Here, InTa2C has an ML-estimated polycrystalline bulk modulus of 225 gigapascals. Example 2.3. Ru0.9Ba0.1O2 has an ML-estimated polycrystalline bulk modulus of 210 GPa. The ML-estimated bulk modulus associated with Ga2MgTe4 is 29 GPa. Property summary for EuSi2O2V2: ML-estimated bulk modulus, 103 GPa.